Estimates for ideal, clean interfaces

We ran ML-estimated r²SCAN+rVV10 on P-3m1 Ni2In3(0001) on Pm-3m SrHg(100) and found that its work of separation W_sep is 2 J m-2.
When a film of SrMg2Bi2(10-11) on Ce2N2Se(01-11) is calculated with ML-estimated r²SCAN+rVV10, the work of separation W_sep is 0.8 J m-2.
We ran ML-estimated r²SCAN+rVV10 on a film of BeTe(110) on Cu2ZnGeSe4(101) and found that its work of separation W_sep is 0.5 J m-2.
We ran ML-estimated r²SCAN+rVV10 on a film of monoclinic MoO2(100) on Ba2PCl(0001) (remark: this method failed a lab check: work of separation) and found that its work of separation W_sep is 0.9 J m-2.
When Bi(0001)/rutile-structured MgF2(110) is calculated with ML-estimated r²SCAN+rVV10 (remark: this method failed a lab check: a work of adhesion's change between two substrates), the work of separation W_sep is 0.3 J m-2.
When a film of RuB2(001) on Al(100) is calculated with ML-estimated r²SCAN+rVV10, the work of separation W_sep is 3.9 J m-2.
We ran ML-estimated r²SCAN+rVV10 on a film of ScAuSn(100) on cubic GaN(110) and found that its work of separation W_sep is 1.8 J m-2.
We ran ML-estimated r²SCAN+rVV10 on a film of IrO2(101) on PtSi(100) and found that its work of separation W_sep is 2.9 J m-2.
When Pd(001)/B-terminated aluminium diboride-structured NbB2(0001) is calculated with ML-estimated r²SCAN+rVV10 (remark: this method has passed no lab check, and failed one on pairs that react), the work of separation W_sep is 4.3 J m-2.
We ran ML-estimated r²SCAN+rVV10 on R-3m PtTe(0001) on Cmcm TiSi2(021) and found that its work of separation W_sep is 0.9 J m-2.
We ran ML-estimated r²SCAN+rVV10 on a film of AuSn4(010) on LaSb(100) and found that its work of separation W_sep is 1 J m-2.
We ran ML-estimated r²SCAN+rVV10 on Pt(001) on Ta-ended TaN(10−11) (tungsten carbide structure) (remark: this method has passed no lab check, and failed one on pairs that react) and found that its work of separation W_sep is 5.8 J m-2.